Co2Ti3Ge (space group P1, triclinic) by ML-r²SCAN → ρ0 × λ 36.6 ×10⁻¹⁶ Ω m²
NiGeCuIn (space group F-43m) by ML-r²SCAN → ρ0 × λ 9.7 ×10⁻¹⁶ Ω m²
ZrCoIrAl (space group F-43m, cubic) by ML-r²SCAN → ρ0 × λ 22.6 ×10⁻¹⁶ Ω m²
Fe9Zr3Ga2 (space group Immm) by ML-r²SCAN → ρ0 × λ 19.3 ×10⁻¹⁶ Ω m²
Zr6PdMg (space group I4/mmm, tetragonal) by ML-r²SCAN → ρ0 × λ 18.6 ×10⁻¹⁶ Ω m²
NbTa2Al (space group P4mm, tetragonal) by ML-r²SCAN → ρ0 × λ 14.7 ×10⁻¹⁶ Ω m²
La2YAl4Pd5 (space group I4/mmm, tetragonal) by ML-r²SCAN → ρ0 × λ 14.3 ×10⁻¹⁶ Ω m²
MnAuAl2 (space group P4/mmm, tetragonal) by ML-r²SCAN → ρ0 × λ 11.7 ×10⁻¹⁶ Ω m²
Ba2MgZr2 (space group P4/mbm) by ML-r²SCAN → ρ0 × λ 30.9 ×10⁻¹⁶ Ω m²
Sc3GaIn2 (space group P4/mmm) by ML-r²SCAN → ρ0 × λ 17.8 ×10⁻¹⁶ Ω m²
Sb4Se2S (space group R-3m, rhombohedral) by ML-r2SCAN+rVV10 → ρ0 × λ 281 ×10⁻¹⁶ Ω m²
Y5RuAl4 (space group P4/mmm, tetragonal) by ML-r²SCAN → ρ0 × λ 24.5 ×10⁻¹⁶ Ω m²
Ca3Ti6Sn4S8 (space group Amm2) by ML-r²SCAN → ρ0 × λ 34.3 ×10⁻¹⁶ Ω m²
Pt2TiSn (space group Cmcm) by ML-r²SCAN → ρ0 × λ 16.5 ×10⁻¹⁶ Ω m²
NiRh4IrSb2 (space group P4/mmm, tetragonal) by ML-r²SCAN → ρ0 × λ 17.7 ×10⁻¹⁶ Ω m²
Sc2NbZn4Ir7Pd (space group P4/mmm, tetragonal) by ML-r²SCAN → ρ0 × λ 25.7 ×10⁻¹⁶ Ω m²
In5Ga2 (space group P-1, triclinic) by ML-r²SCAN → ρ0 × λ 12.0 ×10⁻¹⁶ Ω m²
Fe6NiRh5 (space group Immm, orthorhombic) by ML-r²SCAN → ρ0 × λ 10.3 ×10⁻¹⁶ Ω m²
In3C2 (space group Pmma, orthorhombic) by ML-r²SCAN → ρ0 × λ 18.6 ×10⁻¹⁶ Ω m²
Mn2CrSbS6 (space group C2/c, monoclinic) by ML-r2SCAN+rVV10 → ρ0 × λ 104 ×10⁻¹⁶ Ω m²
ScSiBi4 (space group P-3m1, trigonal) by ML-r2SCAN+rVV10 → ρ0 × λ 21.7 ×10⁻¹⁶ Ω m²
La4Al2In (space group P-4m2, tetragonal) by ML-r²SCAN → ρ0 × λ 30.2 ×10⁻¹⁶ Ω m²
SmPd5Si (space group P4/mmm, tetragonal) by ML-r²SCAN → ρ0 × λ 26.2 ×10⁻¹⁶ Ω m²
Sc3Al2Cu (space group P4/mmm, tetragonal) by ML-r²SCAN → ρ0 × λ 17.3 ×10⁻¹⁶ Ω m²